Estimates, from a fitted model

# ML-estimated bandgap [eV]; ML-estimated polycrystalline shear modulus [GPa]; ML-estimated Debye temperature [K]; ML-estimated volume per atom [Å³]
Ba₂MgS₅ 2.68 20 250 26
K₂V₃S₈ 0.67 13 230 23
Cs₁.₉Rb₀.₁NaEuCl₆ 3.18 10 170 32
CuAl₀.₁In₀.₉Te₂ 1.07 20 200 29
praseodymium trihydride 2.20 46 390 10.9
CsP₀.₉₈Sb₀.₀₂Se₆ 2.07 7.1 140 31
InCu₀.₉₂Co₀.₀₈Ca₀.₀₁Cl₂ 2.06 13 190 23
Zn3Co2Ag2Ge2S10 2.17 26 290 20
Na₂Tl₆Ge₇Se₁₇ 1.80 10 150 28
CsY(Te₂O₅)₂ 3.49 21 240 17.5
YbZnO₃ 3.34 59 410 11.7
InVMo1.98Cr0.02O8 1.73 29 330 14.5
Sn₀.₉Ge₀.₁TiSe₃ 0.67 19 200 24
CaCu₂SnSe₄ 1.50 17 210 25
Dy4AlSbS9 2.19 32 280 22
K₂W₂S₄.₉O₂.₁ 2.20 11 180 23